Estimates from a network trained on simulations.

Na2ZrF6 [P21/c] by ML-r2SCAN meta-GGA -> hole effective mass 21 m0
CZTSe [Immm], neutral zinc vacancy (V_{Zn}), zinc-rich environment by ML-r2SCAN meta-GGA -> ΔE_f 1.5 eV
magnesium cadmium oxide (MgCdO2) [Pmc2_1], paired Cd-on-Mg and Mg-on-Cd antisites, charge: 0 by ML-r2SCAN+rVV10 -> close anti-site pair energy 0.2 eV
Cr3Zn3MnGeO16 [I4_1/amd] by ML-r2SCAN+U -> hole effective mass 6 m0